These calculated values have been blurred a little, so none is exact

Crystal  Symmetry  Case  Method  Binding energy (energy cost of separating the pair) for F_O⁺ + V_O⁰ -> (F_O–V_O)⁺ [eV]
orthorhombic HfO2  Pca2_1  F_O–V_O center  approximate DFT-HSE06  0.49